Estimated by a model fitted to DFT

According to ML-estimated r2SCAN+rVV10, P4/mmm TaRu(110) on P63mc BeO(11-20) (remark: this method failed a lab check: work of separation) has a work of separation of 1.42 J m-2.

According to ML-estimated r2SCAN+rVV10, Pm-3m ScPt(110) on P-3m1 CaZn2P2(10-11) (remark: this method failed a lab check: work of separation) has a work of separation of 1.41 J m-2.

According to ML-estimated r2SCAN+rVV10, cubic HfO<sub>2</sub>(110) on a Nd<sub>2</sub>O<sub>2</sub>S(0001) substrate has a work of separation of 1.71 J m-2.

At the ML-estimated r2SCAN+rVV10 level, Ti<sub>2</sub>AlC(0001) on a ZnCN<sub>2</sub>(110) substrate (remark: this method failed a lab check: work of separation) shows a work of separation of 2.44 J m-2.

At the ML-estimated r2SCAN+rVV10 level, R3m NiS(02-21) on P63/mmc Os(10-10) shows a work of separation of 3.11 J m-2.

According to ML-estimated r2SCAN+rVV10, Ba<sub>3</sub>V<sub>2</sub>O<sub>8</sub>(01-12) on a CuAlSe<sub>2</sub>(110) substrate has a work of separation of 0.81 J m-2.

According to ML-estimated r2SCAN+rVV10, NbPd<sub>3</sub>(112) on a SiO<sub>2</sub>(101) [P4<sub>1</sub>2<sub>1</sub>2] substrate (remark: this method failed a lab check: work of separation) has a work of separation of 2.69 J m-2.

At the ML-estimated r2SCAN+rVV10 level, cubic PbTiO<sub>3</sub>(100) on a Sr<sub>2</sub>ZnN<sub>2</sub>(110) substrate shows a work of separation of 1.63 J m-2.

At the ML-estimated r2SCAN+rVV10 level, TiW(111) [bcc (111)] on a NdSb(100) substrate shows a work of separation of 2.41 J m-2.

At the ML-estimated r2SCAN+rVV10 level, Ru<sub>5</sub>Si<sub>3</sub>(110) on a Li<sub>2</sub>S(110) substrate (remark: this method failed a lab check: work of separation) shows a work of separation of 1.66 J m-2.

According to ML-estimated r2SCAN+rVV10, ZnGeAs<sub>2</sub>(100) on a MgAl<sub>2</sub>O<sub>4</sub>(100) substrate has a work of separation of 1.5 J m-2.

At the ML-estimated r2SCAN+rVV10 level, Ta<sub>5</sub>B<sub>6</sub>(010) on a TaTe<sub>2</sub>(20-1) substrate shows a work of separation of 1.1 J m-2.

According to ML-estimated r2SCAN+rVV10, Fm-3m Pt(100) on P-62m CaAgAs(10-10) (remark: this method failed a lab check: work of separation) has a work of separation of 3.18 J m-2.

At the ML-estimated r2SCAN+rVV10 level, MoP(10-10) on a RbHoO<sub>2</sub>(10-11) substrate (remark: this method failed a lab check: work of separation) shows a work of separation of 0.54 J m-2.

According to ML-estimated r2SCAN+rVV10, P213 RhSi(111) on F-43m GaN(111)A (remark: this method failed a lab check: work of separation) has a work of separation of 4.44 J m-2.

According to ML-estimated r2SCAN+rVV10, CuAl<sub>2</sub>(110) on a Pb(111) substrate has a work of separation of 1.37 J m-2.